Estimated by a model fitted to DFT

[ML-r²SCAN+rVV10] AgMg(110) on TiN(001) (rock salt structure) (remark: this method has passed no lab check, and failed one on pairs that react): work of separation (WoS) = 1.17 J/m2
[ML-r²SCAN+rVV10] Ni(111) on C49-structured TiSi₂(010) (remark: this method has passed no lab check, and failed one on pairs that react): work of separation (WoS) = 4.3 J/m2